Surrogate-model predictions

surrogate DFT-HSE06 predicts that the Al_O–K_i center in theta-alumina has an E_bind (energy released on pairing) for (Al_O–K_i)^{+4} formed from Al_O^{+3} + K_i^{+1} of -0.85 eV.
ML-predicted DFT-r2SCAN predicts that v_Zr-mediated Pd_Zr diffusion in rock-salt zirconium nitride has a migration barrier of 3.09 eV.
estimated DFT-HSE06 predicts that K on Ga's site next to Sn on Ga's site in InGaZnO4 (P2/m) (an ordered alloy) (remark: shallow levels aren't counted) has a trap depth Ec − Et (+1/+2) of 2.87 eV.
ML-DFT-HSE06 gives the Li_Hf–W_Hf center in monoclinic hafnium oxide an E_bind (energy released on pairing) for (Li_Hf–W_Hf)^{+2} formed from Li_Hf^{0} + W_Hf^{+2} of 0.36 eV.
ML-estimated DFT-HSE06 predicts that the Y_Ga–Y_Ga center in hexagonal gallium nitride has an E_bind (energy released on pairing) for (Y_Ga–Y_Ga)^{0} formed from Y_Ga^{0} + Y_Ga^{0} of -0.11 eV.
surrogate DFT-HSE06 gives Hf on Ti's site next to Mg on Ti's site in rutile TiO2 (P42/mnm) an E_bind (energy released on pairing) for (Hf_Ti–Mg_Ti)^{-2} formed from Hf_Ti^{0} + Mg_Ti^{-2} of -0.05 eV.
estimated DFT-HSE06 predicts that antimony diffusing interstitially in rutile germanium dioxide (1+ charge state) has a migration barrier of 0.86 eV.
ML-DFT-HSE06 predicts that the Ge_B–H_i center in h-boron nitride (remark: shallow levels aren't counted) has a trap level Et − Ev (0/+2) of 1.24 eV.
ML-DFT-HSE06 predicts that Bi on Ge's site next to interstitial Na in diamond-cubic Ge (Fd-3m) (remark: shallow levels aren't counted) has a trap level Et − Ev (0/+2) of 0.58 eV.
surrogate DFT-HSE06 predicts that the P_C–v_Si center in 4H-silicon carbide has an E_bind (energy released on pairing) for (P_C–v_Si)^{0} formed from P_C^{+1} + v_Si^{-1} of 2.44 eV.
estimated DFT-HSE06 gives N on O's site next to interstitial Na in HfZrO4 (Pc) (an ordered alloy) (remark: shallow levels aren't counted) a trap level Et − Ev (+2/+4) of 1.55 eV.
ML-DFT-r2SCAN gives v_Ga-mediated W_Ga diffusion in zinc-blende gallium antimonide (2- charge state) a migration barrier of 1.96 eV.
ML-predicted DFT-HSE06 gives the As_In–Sc_In center in zinc-blende indium phosphide (remark: shallow levels aren't counted) a trap level Et − Ev (+1/+2) of 0.6 eV.
ML-estimated DFT-r2SCAN predicts that v_Ti-mediated Ga_Ti diffusion in rock-salt titanium carbide has a migration barrier of 5.13 eV.
ML-DFT-r2SCAN predicts that ruthenium diffusing interstitially in diamond-cubic carbon (1+ charge state) has a migration barrier of 2.12 eV.
surrogate DFT-r2SCAN predicts that gallium diffusing interstitially in garnet YAG (3+ charge state) has a migration barrier of 0.93 eV.